Machine-learning estimates for known or invented materials.

At the ML-DFT-r2SCAN level, a FeMo/a-Al₂O₃ gate stack (remark: a learned potential made the glass; this method failed a lab check) shows an effective work function of the metal on the dielectric of 4.1 eV.
According to ML-r²SCAN+rVV10, Ba₂₁Np₂Sb₆O₄₀ (space group P4/n) has a shear elastic modulus of 44 GPa.
According to ML-DD-RSH-CAM, Ge on Zn's site in ZnGeSb2 (space group I-42d) (remark: further charges may be stable) has a trap level Et − Ev (1+/0) of 0.5 eV.
According to ML-r²SCAN+rVV10 with HSE06 band edges, P63/mmc Ta2GaC(0001) on F-43m ScPdSb(110) (remark: this method failed a lab check) has a Schottky barrier to the conduction band of 0.3 eV.
At the ML-r²SCAN+rVV10 level, C6H6Cl2KNO3S (space group P21/c) shows a hole eff. mass of 10 m₀.
According to ML-DFT-r2SCAN, Sr₂CoAl₃Sn₄ (space group P-4m2) has a bare plasma frequency ωpl of 3.6 eV.
According to ML-r²SCAN with HSE06 band edges, Gd on AlN(000-1) (remark: this method failed a lab check; 4f levels left out) has a Schottky barrier to the conduction band of 2.1 eV.
At the ML model of a learned potential level, amorphous Al72Si28 oxynitride with 27% N shows a density ρ of 2.9 g/cm3.
At the ML-r²SCAN+rVV10 with HSE06 band edges level, Fm-3m NdSe(100) on Imma BaPbO3(100) (remark: this method failed a lab check; 4f levels left out) shows a Schottky barrier to the conduction band of -0.9 eV.
According to ML-DFT-HSE06, Pt₅ZnSe (space group P4/mmm) has a predicted band-gap energy of 0.0 eV.
According to ML-r²SCAN+rVV10, the 1L-BiOCl/TiSe₂ interface has a work of separation without relaxation of 0.2 J m-2.
At the ML-r²SCAN+rVV10 level, the trigonal MgBe₂N₂(0001)/tetragonal Nb₃Si(110) interface (remark: this method failed a lab check) shows a work of separation of 2.0 J m-2.
According to ML-DFT-r2SCAN, amorphous Si₀.₅₈Al₀.₂₈Y₀.₁₄O₁.₄₂N₀.₂₅ (remark: a learned potential made the glass) has a form. energy of -2.8 eV per atom.
At the ML-r²SCAN+rVV10 level, the orthorhombic LaAsTe(001)/tetragonal GeO₂(100) interface (remark: this method failed a lab check) shows a work of separation of 1.0 J m-2.
According to ML-DFT-HSE06, P₈As₁₅ (space group P-1) has an electron band mass of 0.7 m₀.
At the ML-r²SCAN+rVV10 with HSE06 band edges level, phosphorus at the sulfur position (P_{S}) in KTbS₂ (space group R-3m) (under the most favorable growth conditions for the defect) (remark: further charges may be stable) shows a formation energy with the Fermi level at midgap of 1.3 eV.
At the ML-r²SCAN+rVV10 level, Mg₄Sc₇Cd₃Ag₃Te₁₉ (space group C222) shows an incompressibility of 47 GPa.
According to ML-DFT-r2SCAN, Hf and N on each other's sites in NiHfN2 (space group I-42d) (charge: 0) has an antisite pair formation energy (nearby sites) of 8.7 eV.
At the ML-DFT-r2SCAN level, Hf-doped Cu at 850 K shows a grain boundary segregation free energy of -0.8 eV.
According to ML-r²SCAN+rVV10, amorphous Ge13Ba83Ga4 (remark: a learned potential made the glass) has a Young's modulus of 17 GPa.
At the ML-DFT-r2SCAN level, ordered GaSb₀.₁₂₅P₀.₈₇₅ (space group F-43m) shows an ε∞ (r2SCAN) of 10.
According to ML-DFT-r2SCAN, a neutral silicon monovacancy (V_{Si}) in HfSi (hafnium monosilicide) (space group Cmcm) (Si-rich regime) has a ΔEf of 2.6 eV.
According to ML-DFT-r2SCAN, a (0 0 1)-oriented La₂HfO₄ surface (space group Pmm2) has a vacuum work function of 2.8 eV.
At the ML-DFT-r2SCAN level, a neutral nitrogen monovacancy (V_{N}) in MgHf₂N₃ (space group Immm) (N-rich regime) shows a ΔEf of 4.2 eV.
At the ML-r²SCAN+rVV10 level, the Mn₃Te₄ bilayer (remark: this method failed a lab check) shows a work of separation of 0.51 J m-2.
According to ML-r²SCAN+rVV10, a (1 0 0)-oriented C₁₂H₈N₄Se₂ surface (space group P2₁/c) has a surface energy γ of 0.1 J m-2.
At the ML-DFT-r2SCAN level, AlSi₂S (space group P-3m1) shows an isotopically pure average lattice thermal conductivity at 300 K (r2SCAN, BTE) of 31 W/(m·K).
At the ML-DFT-r2SCAN level, CsRb₃W₂O₄F₈ (space group Cmc2₁) shows a predicted band-gap energy of 4.4 eV.
At the ML-DFT-HSE06 level, a (0 0 1)-oriented CuZn₂AlS₄ surface (space group I-42m) (from the bulk band edges) shows an IP of 5.8 eV.
At the ML-r²SCAN+U level, ZnNi3Ag2Pb2O11 (space group P3m1) shows a predicted band-gap energy of 0.0 eV.
According to ML-DFT-r2SCAN, the (0001) surface plane of BaCO₃ (barium carbonate) (space group P-6c2) has a surface energy γ of 0.4 J m-2.
According to ML-DFT-r2SCAN, a neutral Ag vacancy in AgCuIn2S4 (space group I-4) (Ag-rich) has a ΔEf of 0.6 eV.